To the reader: each result here is what a machine-learned model estimates the named functional would give, not a calculation or measurement. Some random noise has been added.

For the interface between Sb(0001) and CoSi2(111) containing S at a dose of 3.6e14 cm^-2 (remark: not checked against measurements), we find the ML-predicted r2SCAN relaxed adhesion energy (work per area to split the interface, minimized over which surface keeps the impurity) to be 0.1 J/m^2.
ML-predicted r2SCAN+rVV10 predicts the relaxed film-substrate work of separation for Ru(0001) on baddeleyite-type HfO2(001) with 13.9 Cl atoms per square nanometre where the two meet (remark: this method failed a lab check: a work of adhesion's change between two substrates) to be 0.56 J/m^2.
Method: ML-predicted r2SCAN+rVV10; property: relaxed interfacial work of separation; structure: a layer of Au(111) on a substrate of Sc2O3(110) with a sheet density of 4.4e14 Cl atoms per cm² sandwiched between them (remark: this method failed a lab check: a work of adhesion's change between two substrates); value: 0.8 J/m^2.
With ML-predicted r2SCAN+rVV10, the work of separation (relaxed separated slabs minus the joined interface, per unit area, with the impurity on its preferred side) for Cu(001) in contact with rock salt-type TaN(001) across an interface containing F at 12.5 atoms per nm² (remark: this method has passed no lab check, and failed one on pairs that react) is about 0.82 J/m^2.
In the case of CuZn(110) on ZrN(001) with 2.1 atoms of Cr per square nanometre between them (remark: this method has passed no lab check, and failed one on pairs that react), the relaxed work of adhesion from ML-predicted r2SCAN+rVV10 is about 2.6 J/m^2.
Turning to Ag(001) in contact with Ta-ended Ta2AlC(0001) across an interface containing 14.3 atoms of Ti per square nanometre (remark: this method has passed no lab check, and failed one on pairs that react), the ML-predicted r2SCAN+rVV10 interfacial work of separation (both surfaces relaxed, impurity retained by the one that binds it more strongly) amounts to about 3.21 J/m^2.
